Predictions of a model fitted to DFT for known or invented materials:

Calculations on a substitutional vanadium impurity at the aluminum site in Al₂O₃ [R3̄c] with ML-DFT-r2SCAN (remark: further charges may be stable) yield a (0/+) CTL above the VBM of 2.91 eV.

With ML-DFT-HSE06, we obtain for the hydrogen interstitial in Mg₃N₂ [Ia3̄] (remark: further charges may be stable) a (0/+) CTL above the VBM of 2.61 eV.

Calculations on a substitutional antimony impurity at the tin site in SSn [F4̄3m] with ML-r2SCAN with HSE06 band edges (remark: further charges may be stable) yield a (0/+) CTL above the VBM of 0.84 eV.

Calculations on a substitutional platinum impurity at the zinc site in O₃SeZn [Pnma] with ML-DFT-HSE06 (remark: further charges may be stable) yield a (0/+) CTL above the VBM of 1.76 eV.

Calculations on a substitutional silicon impurity at the vanadium site in Mg₃O₈V₂ [R3̄m] with ML-DFT-HSE06 (remark: further charges may be stable) yield a (0/+) CTL above the VBM of 0.66 eV.

Calculations on a substitutional niobium impurity at the magnesium site in GeMg₂ [Fm3̄m] with ML-r2SCAN with HSE06 band edges (remark: further charges may be stable) yield a (0/+) CTL above the VBM of 0.36 eV.

With ML-DFT-HSE06, we obtain for a substitutional copper impurity at the zinc site in KPZn [P4/nmm] (remark: further charges may be stable) a (0/+) CTL above the VBM of 0.07 eV.

With ML-r2SCAN with HSE06 band edges, we obtain for interstitial O in CaMoO4 [Pbcn] (remark: further charges may be stable) a (0/+) CTL above the VBM of 1.51 eV.

Calculations on a substitutional oxygen impurity at the fluorine site in BaF₇GaMn [C2/c] with ML-r2SCAN with HSE06 band edges (remark: further charges may be stable) yield a (0/+) CTL above the VBM of 0.85 eV.

With ML-DFT-HSE06, we obtain for a substitutional chlorine impurity at the oxygen site in double perovskite La₂MgO₆Pt (remark: further charges may be stable) a (0/+) CTL above the VBM of 2.28 eV.

Calculations on a substitutional titanium impurity at the aluminum site in zinc-blende AlN with ML-DFT-HSE06 (remark: further charges may be stable) yield a (0/+) CTL above the VBM of 3.61 eV.

With ML-DFT-HSE06, we obtain for a substitutional fluorine impurity at the sulfur site in Ca₃S₅Ti [P222₁] (remark: further charges may be stable) a (0/+) CTL above the VBM of 1.79 eV.

With ML-DD-RSH-CAM, we obtain for an oxygen vacancy in BaO₈RuV₂ [P3̄] (remark: further charges may be stable) a (0/+) CTL above the VBM of 2.83 eV.

Calculations on a substitutional fluorine impurity at the sulfur site in Ag₂BeGeS₄ [I4̄] with ML-r2SCAN with HSE06 band edges (remark: further charges may be stable) yield a (0/+) CTL above the VBM of 1.13 eV.

Calculations on an oxygen vacancy in Ag₂CdO₄ [I4₁/a] with ML-DD-RSH-CAM (remark: further charges may be stable) yield a (0/+) CTL above the VBM of 1.27 eV.

Calculations on a substitutional holmium impurity at the cadmium site in ordered Mg₀.₄₃₇₅Zn₀.₀₆₂₅Cd₀.₄₃₇₅Hg₀.₀₆₂₅Te [P2₁/m] with ML-DFT-HSE06 (remark: further charges may be stable; 4f levels left out) yield a (0/+) CTL above the VBM of 1.88 eV.